# Approximate values from a learned model for real and hypothetical materials (not simulated directly)

In0.75Al0.25As0.3125P0.125Sb0.5625/Hg0.5625Mg0.4375Te on Al0.0625Ga0.9375Sb(001)
functional: ML-HSE06+SOC
remark: this method failed a lab check
electron barrier from the first layer into the second: 0.09 eV

TiSi2(111) [Fddd]/TiO2(101) [P42/mnm] interface
functional: ML-r2SCAN+rVV10 with HSE06 band edges
remark: this method failed a lab check
electron barrier: 0.44 eV

La0.5Y0.5ScO3/PbTiO3 heterostructure, (001) orientation, at the in-plane lattice constant of LaInO3
functional: an ML model of a dielectric-dependent hybrid+SOC
remark: this method failed a lab check
hole barrier from the first layer into the second: -1.05 eV

monoclinic MgHgSe2 in Cm, missing mercury atom (V_Hg)
functional: ML-HSE06
remark: further charges may be stable
transition level above valence band (0/-1): 0.65 eV